Surrogate-model predictions

[surrogate HSE] ordered zinc-blende SiGe (space group No. 216), interstitial La diffusion, q=+3: migration barrier = 1.56 eV
[ML-predicted r²SCAN] WC-type TaN (space group No. 187), vacancy-mediated K diffusion on the N sublattice: migration barrier = 4.52 eV
[surrogate HSE] ZrO2 (space group P21/c), Co migration by the interstitial mechanism, monoclinic, charge +1: migration barrier = 2.82 eV
[ML-predicted HSE] garnet Y3Al5O12 (space group No. 230), interstitial C diffusion, q=-2: migration barrier = 1.62 eV
[estimated r²SCAN] hexagonal BN (space group No. 194), interstitial Cr diffusion, q=0: migration barrier = 0.28 eV
[estimated HSE] ordered crystalline InGaZnO4 (space group No. 10), interstitial B diffusion, q=+1: migration barrier = 1.36 eV
[surrogate r²SCAN] wurtzite GaN (space group No. 186), interstitial Zr diffusion, q=+4: migration barrier = 1.69 eV
[ML-r²SCAN] bulk 2H-WSe2 (space group No. 194), interstitial S diffusion, q=+2: migration barrier = 1.16 eV
[ML-HSE] β-Ga2O3 (space group No. 12), interstitial Fe diffusion, q=+1: migration barrier = 0.16 eV
[estimated r²SCAN] polar orthorhombic HfO2 (space group No. 29), interstitial Cr diffusion, q=+2: migration barrier = 2.63 eV
[ML-estimated r²SCAN] bcc Mo (space group No. 229), vacancy-mediated Zn diffusion on the Mo sublattice: migration barrier = 1.53 eV
[ML-predicted r²SCAN] SiO2 (space group P3221), Bi migration by the interstitial mechanism, α-quartz, charge +1: migration barrier = 0.61 eV